Machine-learning estimates, not calculations

At the ML-estimated HSE06 level, Mg at the Al position adjacent to Zn at the Al position in theta-alumina shows an Eb for neutral defects (> 0 is attractive) of 0.47 eV. According to surrogate HSE06, La at the Ga position adjacent to the O self-interstitial in monoclinic gallium oxide has an Eb for (La(Ga)–O(i))^{2-} from La(Ga)^{0} + O(i)^{2-} (> 0 is attractive) of 0.96 eV. According to ML-estimated HSE06, W at the Sn position adjacent to Ni in an interstitial position in tetragonal rutile tin dioxide has an Eb for p-type limit, EF = Ev (> 0 is attractive) of -1.63 eV. At the ML-estimated HSE06 level, Fe in an interstitial position adjacent to Mn in an interstitial position in monoclinic hafnium oxide [#14] shows an Eb for n-type limit, EF = Ec (> 0 is attractive) of 0.3 eV. At the estimated HSE06 level, Al at the C position adjacent to vanadium at the C position in 4H-silicon carbide shows an Eb for (Al(C)–vanadium(C))^{+} from Al(C)^{0} + vanadium(C)^{+} (> 0 is attractive) of 0.67 eV. According to ML-predicted r2SCAN, B interstitial migration in gallium antimonide [#216] (zinc-blende, q=-1) has a migration barrier of 0.72 eV. According to ML-predicted HSE06, Se at the O position adjacent to Sn at the In position in bixbyite indium oxide has an Eb for n-type limit, EF = Ec (> 0 is attractive) of -0.01 eV. At the ML-HSE06 level, Ta at the Zn position adjacent to a missing Zn atom in wurtzite zinc oxide shows an Eb for (Ta(Zn)–v(Zn))^{+} from Ta(Zn)^{3+} + v(Zn)^{2-} (> 0 is attractive) of 3.2 eV. At the surrogate HSE06 level, Sb at the Mg position adjacent to K in an interstitial position in magnesium oxide [#225] shows an Eb for (Sb(Mg)–K(i))^{3+} from Sb(Mg)^{2+} + K(i)^{+} (> 0 is attractive) of -0.7 eV. At the ML-HSE06 level, Be at the Al position adjacent to Te at the N position in wurtzite aluminum nitride (remark: shallow levels aren't counted) shows a (3+/2+) thermodynamic transition level above the valence band edge of 0.21 eV. According to surrogate r2SCAN, B interstitial migration in IGZO [#10] (ordered crystalline, q=-1) has a migration barrier of 1.41 eV. According to ML-HSE06, Zn at the Zr position adjacent to C in an interstitial position in ordered Hf0.5Zr0.5O2 [#7] (long-range-ordered alloy) (remark: shallow levels aren't counted) has a (4−/5−) thermodynamic transition level above the valence band edge of 5.57 eV.